crystal & symmetry & case & functional & remark & result \\
\hline
ZnAl$_2$O$_4$ (001) covered by Cu (001) & - & - & ML-r2SCAN+rVV10 with HSE06 band edges & - & n-type barrier height 2.42 eV \\
bilayer NaAlI$_4$O$_{12}$ & - & - & ML-r2SCAN+rVV10 & this method failed a lab check & work of separation 0.731 J/m2 \\
Sc6TeO12 & R-3 & (0001) surface, from the bulk band edges & ML-hybrid DFT (HSE06) & - & VBM depth below vacuum 7.88 eV \\
zinc metal & R$\bar{3}$m & isolated Co solute atom & ML-r2SCAN+rVV10 & - & enthalpy of solution from the pure element 0.54 eV \\
Tb5ZnTe4 & P4 & - & ML-r2SCAN+D4 & - & K$_0$ 64 GPa \\
Sr$_2$Ca$_3$Sn$_2$As$_3$P$_5$(3$\bar{2}$$\bar{1}$2) surface & R3 & - & ML-DFT (r2SCAN) & - & specific surface energy 0.64 J/m2 \\
Hg$_2$ICl & P$\bar{4}$2$_1$m & - & ML-r2SCAN+rVV10 & - & predicted energy gap 1.95 eV \\
amorphous Co-B-Nb alloy (6 at.% B and 3 at.% Nb, balance Co) & - & - & ML-DFT (r2SCAN) & a learned potential made the glass & energy of formation from the elements 0.10 eV per atom \\
BiAlTeO6 & P312 & - & ML-DFT (r2SCAN) & - & predicted energy gap 3.06 eV \\
TiN$_{12}$(102) surface & Pmmm & - & ML-RPBE & - & ΔE$_{ads}$(NH) at the RPBE level 1.40 eV \\
R-3m Ba3V2O8(0001) on P4mm PbTiO3(100) & - & - & ML-r2SCAN+rVV10 with HSE06 band edges & - & VBO (Ba$_3$V$_2$O$_8$ − PbTiO$_3$) -1.55 eV \\
a-Se-S-Hf (29 at.% S and 21 at.% Hf, balance Se) & - & - & ML-r2SCAN with HSE06's shift & a learned potential made the glass; this method failed a lab check & predicted Tauc-plot optical bandgap 1.85 eV \\
Ni$_2$Si (100) (Pnma)/GaN (110) (F$\bar{4}$3m) stack & - & - & ML-r2SCAN+rVV10 with HSE06 band edges & this method failed a lab check & n-type barrier height 1.02 eV \\
CaZn$_4$O$_5$(210) surface & I$\bar{4}$ & - & ML-r2SCAN+rVV10 & - & VBM depth below vacuum 5.29 eV \\
Im-3m Ta(100) on Aem2 Ta3S2(010) & - & - & ML-r2SCAN+rVV10 & this method failed a lab check & work of separation 2.22 J/m2 \\
Ti$_3$AlN & Pm$\bar{3}$m & Al/Ti site exchange, charge: 0 & ML-DFT (r2SCAN) & - & swap energy ΔE$_{swap}$ for two nearby atoms 1.60 eV \\
barium magnesium tetrafluoride(010) surface & Cmc2$_1$ & from the bulk band edges & ML-hybrid DFT (HSE06) & - & VBM depth below vacuum 9.84 eV \\
BaAg2HfF8 & P2/m & - & ML-DFT (r2SCAN) & - & electron effective mass 0.62 m_e \\
La6IrO12 & R-3 & (0001) surface & ML-DFT (r2SCAN) & - & VBM depth below vacuum 5.15 eV \\
a-Te-As-Sb (12 at.% As and 4 at.% Sb, balance Te) & - & - & ML-r2SCAN+rVV10 & a learned potential made the glass & mass density 5.68 g/cm3 \\
BiZnO$_2$Cl(001) surface & P2$_1$/m & from the bulk band edges & ML-hybrid DFT (HSE06) & - & VBM depth below vacuum 7.61 eV \\
junction between LaAl$_{0.5}$Sc$_{0.5}$O$_3$ and Ba$_{0.5}$Sr$_{0.5}$TiO$_3$ on a (001) BaSnO$_3$ substrate & - & - & an ML model of a dielectric-dependent hybrid + SOC & this method failed a lab check & CBO (Ba$_{0.5}$Sr$_{0.5}$TiO$_3$ − LaAl$_{0.5}$Sc$_{0.5}$O$_3$) -2.62 eV \\
LiCu$_3$ & C2/m & - & ML-DFT (r2SCAN) & - & intrinsic resistivity at 300 K 3.34 μΩ·cm \\
LiZr6Ga & P-6m2 & - & ML-DFT (r2SCAN) & - & shear modulus G 38.7 GPa \\